Machine-learning estimates, not calculations

formula & functional & remark & work of separation W_sep [J/m^2] \\
\hline
C2/c ZnSiO3(110) on P-421m AgYTe2(001) & surrogate r2SCAN+rVV10 & - & 0.89 \\
R-3m PdCoO2(01-15) on P4/mmm NbIr(100) & surrogate r2SCAN+rVV10 & - & 4.1 \\
YScO3 (110) [Pnma] covered by HfIr3 (111) [Pm-3m] & surrogate r2SCAN+rVV10 & this method failed a lab check: work of separation & 2.11 \\
CaMg2N2 (0001) [P-3m1] covered by MnPt (101) [P4/mmm] & surrogate r2SCAN+rVV10 & this method failed a lab check: work of separation & 1.59 \\
Tc (0001) [P63/mmc] covered by ZrN (100) [Fm-3m] & surrogate r2SCAN+rVV10 & - & 3.19 \\
Sr2PdO3 (001) [Immm] covered by SrGd2O4 (100) [Pnma] & surrogate r2SCAN+rVV10 & - & 1.1 \\
Ca4As2O (001) [I4/mmm] covered by Ir3Si (001) [I4/mcm] & surrogate r2SCAN+rVV10 & this method failed a lab check: work of separation & 2.06 \\
TaAs (101) [I41md] covered by LaPd3 (100) [Pm-3m] & surrogate r2SCAN+rVV10 & - & 3.2 \\
P63/mmc Nb2AlC(0001) on P-4m2 AlInP2(112) [zincblende (110)] & surrogate r2SCAN+rVV10 & this method failed a lab check: work of separation & 3.12 \\
YSe (100) [Fm-3m] covered by ScRh3 (110) [Pm-3m] & surrogate r2SCAN+rVV10 & - & 2.68 \\
Ti(0001) on WO2(111) (tugarinovite structure) & surrogate r2SCAN+rVV10 & this method has passed no lab check, and failed one on pairs that react & 4.1 \\
Mo (110) [Im-3m] covered by Sc2C (01-11) [P-3m1] & surrogate r2SCAN+rVV10 & - & 3.62 \\
CdBr2 (0001) [P63mc] [4H polytype] covered by NdCd (111) [Pm-3m] & surrogate r2SCAN+rVV10 & this method failed a lab check: work of separation & 0.94 \\
LaSeF (10-12) [P63/mmc] covered by BaNb7O9 (001) [P4/mmm] & surrogate r2SCAN+rVV10 & this method failed a lab check: work of separation & 1.24 \\
Amm2 BaTiO3(100) on Pm-3m SrTiO3(110) & surrogate r2SCAN+rVV10 & - & 1.45 \\
La (001)/RuSi (110) stack & surrogate r2SCAN+rVV10 & this method has passed no lab check, and failed one on pairs that react & 2.54 \\
CdCl2 (0001) [R-3m] covered by MgAl2Se4 (0001) [R-3m] & surrogate r2SCAN+rVV10 & - & 0.23 \\
LaMg2 (100) [Fd-3m] covered by NbIr3 (100) [Pm-3m] & surrogate r2SCAN+rVV10 & - & 3.97 \\
GaN (11-20) [P63mc] covered by La2Si2O7 (011) [P21/c] & surrogate r2SCAN+rVV10 & - & 1.23 \\
Pnma IrGe(001) on I-4 Ti3Ge(101) & surrogate r2SCAN+rVV10 & - & 3.93 \\
LiF (100) [Fm-3m] covered by NiSi2 (111) [Fm-3m] & surrogate r2SCAN+rVV10 & this method failed a lab check: work of separation & 0.26 \\
LiF (100) [Fm-3m] covered by SrPd2 (100) [Fd-3m] & surrogate r2SCAN+rVV10 & this method failed a lab check: work of separation & 0.54 \\
MgTa2O6 (100) [P42/mnm] covered by W5Si3 (100) [I4/mcm] & surrogate r2SCAN+rVV10 & this method failed a lab check: work of separation & 1.5 \\
Nb (110)/ThO2 (111) stack & surrogate r2SCAN+rVV10 & this method failed a lab check: a work of adhesion's change between two substrates & 1.5 \\
ScGe2 (001) [Cmcm] covered by La (0001) [P63/mmc] & surrogate r2SCAN+rVV10 & - & 2.55 \\
Lu2Si2O7 (110) [C2/m] covered by HfTe2 (0001) [P-3m1] & surrogate r2SCAN+rVV10 & this method failed a lab check: work of separation & 0.37 \\
TlAgTe (100) [Pnma] covered by TiSe2 (0001) [P-3m1] & surrogate r2SCAN+rVV10 & this method failed a lab check: work of separation & 0.37 \\
Cmcm FeAl6(001) on P63mc CdSe(10-10) & surrogate r2SCAN+rVV10 & this method failed a lab check: work of separation & 1.07 \\
RuAl (110)/Ti-terminated Ti5Si3 (10−11) stack & surrogate r2SCAN+rVV10 & this method has passed no lab check, and failed one on pairs that react & 4.11 \\
Al (001)/S-terminated Ti2SC (0001) stack & surrogate r2SCAN+rVV10 & this method has passed no lab check, and failed one on pairs that react & 1.72 \\
LiZnN (110) [F-43m] covered by Rh (100) [Fm-3m] & surrogate r2SCAN+rVV10 & this method failed a lab check: work of separation & 2.67 \\
Ru (10-10) [P63/mmc] covered by W2C (101) [Pbcn] & surrogate r2SCAN+rVV10 & - & 5.12 \\